{"compound": "Mg4Rh5Hg2", "space_group": "P2/c", "method": "ML-DFT (r2SCAN)", "ħω_p [eV]": 3.89}
{"compound": "barium lead palladium sulfide Ba4PbPd4S11", "space_group": "P-1, no. 2", "method": "ML-DFT (r2SCAN)", "formation energy [eV/atom]": -1.23}
{"compound": "barium indium oxide Ba6In7O16", "space_group": "I-43d, no. 220", "method": "ML-hybrid DFT (HSE06)", "predicted electronic band gap [eV]": 0.00}
{"compound": "NbN/c-BN (110) metal-semiconductor junction", "method": "ML-r2SCAN with HSE06 band edges", "remark": "this method failed a lab check", "n-type Schottky barrier height [eV]": 3.28}